ML estimates:

When V2GaCuSiAg4O11 (P-1) is calculated with ML-DFT-HSE06, the predicted VBM–CBM gap is 2.3 eV.
We ran ML-DFT-HSE06 on triclinic Sr2Fe5Ir5O12 (P1) and found that its predicted VBM–CBM gap is 0.3 eV.
When Cd12Zn3GeTe16 (I-43m) is calculated with ML-DFT-HSE06, the predicted VBM–CBM gap is 1.4 eV.
When Na2ZnSiSe4 (I-4) is calculated with ML-HSE06+D3, the predicted VBM–CBM gap is 3.4 eV.
We ran ML-DFT-HSE06 on rhombohedral CrDy3As6S2O12 (R-3) (remark: 4f levels left out) and found that its predicted VBM–CBM gap is 2.7 eV.
We ran ML-DFT-HSE06 on orthorhombic Rb2CsH3 (Cmcm) and found that its predicted VBM–CBM gap is 3.7 eV.
When monoclinic C2H3KS3 (P21/c) is calculated with ML-DFT-HSE06, the predicted VBM–CBM gap is 3.4 eV.
We ran ML-DFT-HSE06 on trigonal Cr2BiTlO8 (P-3) and found that its predicted VBM–CBM gap is 3.1 eV.
When C8H5ClN2O (P21/c) is calculated with ML-DFT-HSE06, the predicted VBM–CBM gap is 3.5 eV.
When trigonal PbSnMg4Cl12 (P-31m) is calculated with ML-DFT-HSE06, the predicted VBM–CBM gap is 4.3 eV.
We ran ML-DFT-HSE06 on monoclinic Se17H18O4 (Cc) and found that its predicted VBM–CBM gap is 2.5 eV.
We ran ML-DFT-HSE06 on triclinic HfK4O4 (P-1) and found that its predicted VBM–CBM gap is 4.4 eV.